Estimates for ideal, clean interfaces

Within ML-predicted r2SCAN+rVV10, a SrZn2P2 (10-11) [P-3m1]/CaZn2P2 (10-11) [P-3m1] stack is found to have a work of separation of 1.32 J/m².

Within ML-predicted r2SCAN+rVV10, an AlGaN2 (100) [Pmc21] [wurtzite (11-20)]/MgS (100) [Fm-3m] stack is found to have a work of separation of 2.39 J/m².

a Ni3N (10-11) [P6322]/Na3OCl (110) [Pm-3m] stack was studied in ML-predicted r2SCAN+rVV10 (remark: this method failed a lab check: work of separation), where its work of separation equals 1.43 J/m².

the Pd (111)/Si-ended Ti3SiC2 (0001) interface was studied in ML-predicted r2SCAN+rVV10 (remark: this method has passed no lab check, and failed one on pairs that react), where its work of separation equals 4.72 J/m².

a RuAl (110) [Pm-3m]/YNiSb (110) [F-43m] stack was studied in ML-predicted r2SCAN+rVV10 (remark: this method failed a lab check: work of separation), where its work of separation equals 2.8 J/m².

Fm-3m Au(111) on P-3m1 Ag2F(10-10) was studied in ML-predicted r2SCAN+rVV10, where its work of separation equals 1.45 J/m².

Within ML-predicted r2SCAN+rVV10, P63/mmc Co(0001) on P63/mmc InGaO3(0001) (remark: this method failed a lab check: work of separation) is found to have a work of separation of 1.58 J/m².

a Li3Sb (111) [Fm-3m]/BaAgP (11-20) [P63/mmc] stack was studied in ML-predicted r2SCAN+rVV10, where its work of separation equals 0.93 J/m².

Within ML-predicted r2SCAN+rVV10, a Zr (0001) [P63/mmc]/MnO2 (110) [P42/mnm] stack (remark: this method failed a lab check: work of separation) is found to have a work of separation of 4.59 J/m².

the Ir (111)/Ti-ended CaTiO3 (010) interface was studied in ML-predicted r2SCAN+rVV10 (remark: this method failed a lab check: a work of adhesion's change between two substrates), where its work of separation equals 1.49 J/m².

Within ML-predicted r2SCAN+rVV10, a Pt2Si (112) [I4/mmm]/InGaSb2 (100) [P-4m2] [zincblende (110)] stack (remark: this method failed a lab check: work of separation) is found to have a work of separation of 1.6 J/m².

Within ML-predicted r2SCAN+rVV10, a ZrPtGe (101) [Pnma]/YPd3 (100) [Pm-3m] stack is found to have a work of separation of 3.3 J/m².

a PtCoO2 (11-20) [R-3m]/Ba2HfS4 (001) [I4/mmm] stack was studied in ML-predicted r2SCAN+rVV10 (remark: this method failed a lab check: work of separation), where its work of separation equals 1.32 J/m².

Within ML-predicted r2SCAN+rVV10, P63/mmc Tc(0001) on R-3c TeO3(12-32) (remark: this method failed a lab check: work of separation) is found to have a work of separation of 4.84 J/m².

Within ML-predicted r2SCAN+rVV10, an YSi2 (001) [I41/amd]/ZrTe (10-10) [P-6m2] stack is found to have a work of separation of 0.81 J/m².

an YAg (110) [Pm-3m]/CaNb2O6 (010) [Pbcn] stack was studied in ML-predicted r2SCAN+rVV10 (remark: this method failed a lab check: work of separation), where its work of separation equals 1.96 J/m².